Surrogate-model predictions

compound, symmetry, case, functional, result
HfO2, Pca21, Mn replacing a Hf atom paired with interstitial Li, estimated HSE06, neutral complex dissociation energy 4.06 eV
4H-silicon carbide, -, complex formed by beryllium replacing silicon and vanadium replacing silicon, surrogate DFT-HSE06, "complex binding energy (Be(Si)′′ + vanadium(Si)^× → (Be(Si)-vanadium(Si))′′, positive means attraction) 0.31 eV"
silicon, -, Zn at a Si site beside substitutional Al on the Si sublattice, surrogate HSE06, binding energy with pair and constituents neutral 1.17 eV
wurtzite GaN, -, Hf on Ga's site next to Zn on Ga's site, surrogate HSE06, binding energy evaluated at mid-gap 0.57 eV